Surrogate-model predictions

[ML-predicted hybrid DFT (HSE06)] 4H-SiC [P63mc], Bi on C's site next to Zn on C's site (remark: shallow levels aren't counted): double donor level (+2/+1) above Ev = 0.37 eV
[ML-estimated hybrid DFT (HSE06)] alpha-Al2O3 [R-3c], Ba on Al's site next to Si on Al's site (remark: shallow levels aren't counted): double donor level (+2/+1) above Ev = 0.84 eV